- monoclinic Fr2Hg2PdBr8 (francium mercury palladium bromide) in C2/m: ML-r2SCAN+rVV10 predicted hydrostatic deformation potential of the gap (dE_g/dlnV) 1.42 eV
- orthorhombic Br7Cl7FeNb6 in Cmce: ML-r2SCAN+rVV10 predicted hydrostatic deformation potential of the gap (dE_g/dlnV) 0.29 eV
- cubic F16SeSi3 in I-43m: ML-r2SCAN+rVV10 predicted hydrostatic deformation potential of the gap (dE_g/dlnV) -0.48 eV
- monoclinic Ag2MnOSe3Sn in Cm: ML-r²SCAN predicted hydrostatic deformation potential of the gap (dE_g/dlnV) -0.92 eV
- monoclinic Sb2Te3 in C2/m: ML-r2SCAN+rVV10 predicted hydrostatic deformation potential of the gap (dE_g/dlnV) 3.23 eV
- orthorhombic SrLaCuTe3 (strontium lanthanum copper telluride) in Cmcm: ML-r²SCAN predicted hydrostatic deformation potential of the gap (dE_g/dlnV) 1.30 eV
- β-NaO7P2Ti: ML-r2SCAN+U predicted hydrostatic deformation potential of the gap (dE_g/dlnV) 0.68 eV
- orthorhombic FrCeCuS3 (francium cerium copper sulfide) in Cmcm: ML-r2SCAN+rVV10 predicted hydrostatic deformation potential of the gap (dE_g/dlnV) -0.99 eV
- cubic Li15Re2TcO18 (lithium rhenium technetium oxide) in Pn-3m: ML-r²SCAN predicted hydrostatic deformation potential of the gap (dE_g/dlnV) -0.39 eV
- CsCu2IBrCl in P21/m: ML-r2SCAN+rVV10 predicted hydrostatic deformation potential of the gap (dE_g/dlnV) -1.40 eV
- clinopyroxene CaGe2MnO6: ML-r2SCAN+U predicted hydrostatic deformation potential of the gap (dE_g/dlnV) 2.07 eV
- triclinic C10H9AgF3N3O3S in P-1: ML-r2SCAN+rVV10 predicted hydrostatic deformation potential of the gap (dE_g/dlnV) 0.98 eV
- rhombohedral B6Ca2MgO12 in R-3: ML-r²SCAN predicted hydrostatic deformation potential of the gap (dE_g/dlnV) -5.42 eV
- Te3As4S3 in P-62c: ML-r2SCAN+rVV10 predicted hydrostatic deformation potential of the gap (dE_g/dlnV) 1.16 eV
- AgNbO(SeO3)2 in Cmcm: ML-r2SCAN+rVV10 predicted hydrostatic deformation potential of the gap (dE_g/dlnV) 2.08 eV
- triclinic C2H10CeF3O3 in P-1: ML-r2SCAN+rVV10 predicted hydrostatic deformation potential of the gap (dE_g/dlnV) 0.04 eV
- monoclinic GeMnS3 in C2/m: ML-r2SCAN+rVV10 predicted hydrostatic deformation potential of the gap (dE_g/dlnV) 1.15 eV
- trigonal LaO6SbZr in P-31c: ML-r²SCAN predicted hydrostatic deformation potential of the gap (dE_g/dlnV) -3.64 eV
- Eu3AuO6 in P-1: ML-r²SCAN predicted hydrostatic deformation potential of the gap (dE_g/dlnV) -1.48 eV
- rhombohedral ZrHoF6 (zirconium holmium fluoride) in R-3: ML-r2SCAN+U (remark: 4f levels left out) predicted hydrostatic deformation potential of the gap (dE_g/dlnV) -0.26 eV
- orthorhombic In2S5Te in Cmcm: ML-r2SCAN+rVV10 predicted hydrostatic deformation potential of the gap (dE_g/dlnV) 1.64 eV
- Ca2ZnN2 in P21/c: ML-r²SCAN predicted hydrostatic deformation potential of the gap (dE_g/dlnV) -3.03 eV
- orthorhombic AuScSnSe3 (gold scandium tin selenide) in Cmcm: ML-r²SCAN predicted hydrostatic deformation potential of the gap (dE_g/dlnV) 3.92 eV
- orthorhombic BeCl2FK in Pnma: ML-r²SCAN predicted hydrostatic deformation potential of the gap (dE_g/dlnV) -3.45 eV
- triclinic Mg4S3Te in P1: ML-r²SCAN predicted hydrostatic deformation potential of the gap (dE_g/dlnV) -3.45 eV
- tetragonal Ca2Cu3ErO8Pb2 in P4/mmm: ML-r²SCAN (remark: 4f levels left out) predicted hydrostatic deformation potential of the gap (dE_g/dlnV) -0.05 eV
- rhombohedral CaGe2NiO6 in R-3: ML-r2SCAN+U predicted hydrostatic deformation potential of the gap (dE_g/dlnV) -3.26 eV
- triclinic Na6Be8O11 (sodium beryllium oxide) in P-1: ML-r²SCAN predicted hydrostatic deformation potential of the gap (dE_g/dlnV) -5.15 eV
- La3CuSiSe7 in P63: ML-r²SCAN predicted hydrostatic deformation potential of the gap (dE_g/dlnV) 1.14 eV
- triclinic CuO3S in P-1: ML-r²SCAN predicted hydrostatic deformation potential of the gap (dE_g/dlnV) 0.14 eV
- rhombohedral FIrS in R3m: ML-r2SCAN+rVV10 predicted hydrostatic deformation potential of the gap (dE_g/dlnV) 2.35 eV
- triclinic AsBiO5Sr in P-1: ML-r²SCAN predicted hydrostatic deformation potential of the gap (dE_g/dlnV) -0.53 eV